1. Cu$_6$NbVTe$_8$ (space group P-42m), F replacing Te, in the growth that favours it most: ML-r2SCAN+rVV10 with HSE06 band edges (remark: further charges may be stable) formation energy in the 0 charge state with the Fermi level at the valence band maximum 2.26 eV
2. Ge7Si9 (space group Pm), Ga on Ge's site, in the growth that favours it most: ML-r2SCAN with HSE06 band edges (remark: further charges may be stable) formation energy in the 0 charge state with the Fermi level at the valence band maximum 0.56 eV
3. La$_2$NiZnTe$_5$ (space group Cmc2$_1$), antisite Zn on the Ni sublattice, in the growth that favours it most: ML-r2SCAN+rVV10 with HSE06 band edges (remark: further charges may be stable) formation energy in the 0 charge state with the Fermi level at the valence band maximum 0.22 eV
4. monoclinic BiGaIr2S6 (space group P21/m), Mg dopant on a Ga site, growth conditions most conducive to defect formation: ML-r2SCAN with HSE06 band edges (remark: further charges may be stable) formation energy in the 0 charge state with the Fermi level at the valence band maximum 1.42 eV
5. bismuth telluride (space group R-3m), Cr replacing Bi, in the growth that favours it most: ML-r2SCAN+rVV10 with HSE06 band edges (remark: further charges may be stable) formation energy in the 0 charge state with the Fermi level at the valence band maximum 0.42 eV
6. HgCd$_2$Te$_2$Se (space group Cmc2$_1$), Pa replacing Hg, in the growth that favours it most: ML-r2SCAN+rVV10 with HSE06 band edges (remark: further charges may be stable) formation energy in the 0 charge state with the Fermi level at the valence band maximum 2.02 eV
7. aluminum nitride (space group P6$_3$mc), Mg replacing Al, in the growth that favours it most: ML-r2SCAN with HSE06 band edges (remark: further charges may be stable) formation energy in the 0 charge state with the Fermi level at the valence band maximum 2.22 eV
8. B$_6$Sb (space group R-3m), vacancy on the Sb sublattice, in the growth that favours it most: ML-r2SCAN with HSE06 band edges (remark: further charges may be stable) formation energy in the 0 charge state with the Fermi level at the valence band maximum 4.12 eV